A fitted model's guesses (not calculations).

Crystal & Symmetry & System & Theory & Result \\
\hline
trigonal Y$_2$Cu$_6$Zn & #164 & (10$\bar{1}$0) slab & an ML model of the study of adsorption in HSE06+D4 (starting from r2SCAN's structures) & HSE06+D4 adsorption energy of fluorine -2.69 eV \\
orthorhombic La$_3$SiN$_2$ & #63 & (170) slab & ML-RPBE & ΔE_N (RPBE) -1.31 eV \\